ML-r²SCAN+rVV10 and r²SCAN gives CuIn5Se4S4 (space group P-42m) a hole effective mass including the polaron correction of 2.57 m₀. ML-DFT (r2SCAN) predicts that Au1 In1 La3 S7 (space group Cm) has a hole effective mass including the polaron correction of 3.60 m₀. ML-DFT (r2SCAN) predicts that La1 Mg1 O4 Sc1 (space group P1̄) has a hole effective mass including the polaron correction of 7.4 m₀. ML-DFT (r2SCAN) gives Ca4 Mg8 O9 P6 Sr6 (space group P2₁/c) a hole effective mass including the polaron correction of 1.38 m₀.